ML-r2SCAN with HSE06's shift predicts that amorphous 61.1HfO$_{2}$·27.8La$_{2}$O$_{3}$·11.1Y$_{2}$O$_{3}$ (remark: a learned potential made the glass; this method failed a lab check) has an estimated Tauc-plot optical bandgap of 5.41 eV.
ML-r2SCAN with HSE06's shift gives amorphous 30.7Ta$_{2}$O$_{5}$·54.9SiO$_{2}$·14.4SrO (remark: a learned potential made the glass; this method failed a lab check) an estimated Tauc-plot optical bandgap of 5.04 eV.
ML-r2SCAN with HSE06's shift gives amorphous 48Ta$_{2}$O$_{5}$·26Al$_{2}$O$_{3}$·26La$_{2}$O$_{3}$ (remark: a learned potential made the glass; this method failed a lab check) an estimated Tauc-plot optical bandgap of 5.01 eV.
ML-r2SCAN with HSE06's shift predicts that amorphous B$_{0.54}$Zr$_{0.46}$O$_{0.692}$N$_{0.692}$ (remark: a learned potential made the glass; this method failed a lab check) has an estimated Tauc-plot optical bandgap of 3.49 eV.
ML-r2SCAN with HSE06's shift gives amorphous Si43Ge4Te42S11 (remark: a learned potential made the glass; this method failed a lab check) an estimated Tauc-plot optical bandgap of 1.24 eV.
ML-r2SCAN with HSE06's shift gives amorphous 33.8Al$_{2}$O$_{3}$·41.2SiO$_{2}$·13.2La$_{2}$O$_{3}$·11.8HfO$_{2}$ (remark: a learned potential made the glass; this method failed a lab check) an estimated Tauc-plot optical bandgap of 6.33 eV.
ML-r2SCAN with HSE06's shift predicts that amorphous Ge$_{28}$Te$_{56}$Se$_{16}$ (remark: a learned potential made the glass; this method failed a lab check) has an estimated Tauc-plot optical bandgap of 0.70 eV.
ML-r2SCAN with HSE06's shift predicts that amorphous 65.3Ta$_{2}$O$_{5}$·34.7BaO (remark: a learned potential made the glass; this method failed a lab check) has an estimated Tauc-plot optical bandgap of 4.79 eV.
ML-r2SCAN with HSE06's shift predicts that amorphous Si$_{0.9}$Zr$_{0.1}$O$_{0.8}$N$_{0.8}$ (remark: a learned potential made the glass; this method failed a lab check) has an estimated Tauc-plot optical bandgap of 3.86 eV.
ML-r2SCAN with HSE06's shift gives amorphous Ta$_{7}$Te$_{87}$Se$_{6}$ (remark: a learned potential made the glass; this method failed a lab check) an estimated Tauc-plot optical bandgap of 0.59 eV.
ML-r2SCAN with HSE06's shift gives amorphous 83ZrO$_{2}$·9.4Al$_{2}$O$_{3}$·7.6Ga$_{2}$O$_{3}$ (remark: a learned potential made the glass; this method failed a lab check) an estimated Tauc-plot optical bandgap of 5.19 eV.
ML-r2SCAN with HSE06's shift predicts that amorphous 63HfO$_{2}$·27SnO$_{2}$·10SiO$_{2}$ (remark: a learned potential made the glass; this method failed a lab check) has an estimated Tauc-plot optical bandgap of 4.40 eV.
ML-r2SCAN with HSE06's shift gives amorphous 49La$_{2}$O$_{3}$·33Al$_{2}$O$_{3}$·18Y$_{2}$O$_{3}$ (remark: a learned potential made the glass; this method failed a lab check) an estimated Tauc-plot optical bandgap of 5.45 eV.
ML-r2SCAN with HSE06's shift gives amorphous 37.1Al$_{2}$O$_{3}$·48.5GeO$_{2}$·14.4La$_{2}$O$_{3}$ (remark: a learned potential made the glass; this method failed a lab check) an estimated Tauc-plot optical bandgap of 5.38 eV.
ML-r2SCAN with HSE06's shift predicts that amorphous 69La$_{2}$O$_{3}$·31Nb$_{2}$O$_{5}$ (remark: a learned potential made the glass; this method failed a lab check) has an estimated Tauc-plot optical bandgap of 4.70 eV.
ML-r2SCAN with HSE06's shift predicts that amorphous 49SnO$_{2}$·26.5GeO$_{2}$·22.4ZnO·2Al$_{2}$O$_{3}$ (remark: a learned potential made the glass; this method failed a lab check) has an estimated Tauc-plot optical bandgap of 2.61 eV.